# Output of a DFT surrogate for possibly hypothetical materials (not calculations)

We ran ML-r²SCAN+rVV10 on P4/mbm V3B2(110) on Pbca HfO2(010) (remark: this method failed a lab check) and found that its work of separation (WoS) is 3.02 J m-2.
When antisite germanium on the silver sublattice (Ge_Ag) in Ag₂CdGeSe₄ in I4̄2m is calculated with ML-HSE06 (remark: further charges may be stable), the (+/0) donor level above the valence band is 0.84 eV.
We ran ML-r²SCAN with HSE06's shift on amorphous Hf74In26 oxide (remark: a learned potential made the glass; this method failed a lab check) and found that its predicted band gap energy by the Tauc method is 4.47 eV.
When the (0001) facet of Zr₃Ti₂Ge₃ in P6₃/mcm is calculated with ML-r²SCAN+rVV10, the E_surf is 2.16 J m-2.